Calculated results with some random noise added

* YOF in R-3m, Li migration by the interstitial mechanism, rhombohedral, charge +1: approximate r2SCAN (remark: The lowest form's or the saddle's largest moves, in the smaller cell and then in HSE06, add up to over 0.8 Å, so HSE06's value is less sure) activation energy for migration (within the (0 0 1) plane) 2.08 eV
* Sc2O3, interstitial S atom carrying total charge +2, bixbyite: approximate HSE06 migration barrier (in all three dimensions) 1.24 eV
* InGaZnO4 in P2/m, migration of interstitial Zr, ordered crystalline, charge +4: approximate r2SCAN (remark: In r2SCAN a form with the displaced host atom further from the guest, or the host further rearranged, lies up to 0.9 eV below the lowest compact form) migration energy (along [0 1 0]) 1.74 eV
* hafnon, HfSiO4, F interstitial carrying total charge +1: approximate r2SCAN migration barrier (along [1 0 0]) 1.84 eV
* quartz-type GeO2, 0 state of the C_O–V_O complex, unpaired electrons: 2: approximate r2SCAN diffusion barrier (in all three dimensions) 2.64 eV
* α-Al2O3, He on interstitial sites, q = 0: approximate r2SCAN diffusion barrier (in all three dimensions) 2.89 eV
* BAs, interstitial Ge atoms in charge state 0, zinc-blende: approximate HSE06 rate-limiting migration barrier (in all three dimensions) 1.98 eV
* β-Ga2O3, Fe interstitial in charge state +3, unpaired electrons: 5: approximate HSE06 migration barrier (along [0 1 0]) 0.76 eV